Estimates, from a fitted model

ML-estimated band gap [eV]:
Gd2GeSe5 | 1.38
AgAl$_{0.9}$Ga$_{0.1}$Te$_{2}$ (I$\bar{4}$2d) | 2.10
Cr(CuS)$_{3}$ | 0.94
ZnYAgSe$_{3}$ | 1.90
BH$_{5}$CN$_{2}$Cl | 5.82
Al4Ge3 | 0.79
In$_{2}$Se$_{0.25}$S$_{2.75}$ | 2.08
Li$_{2}$In$_{1.75}$Ga$_{0.25}$GeSe$_{6}$ | 2.35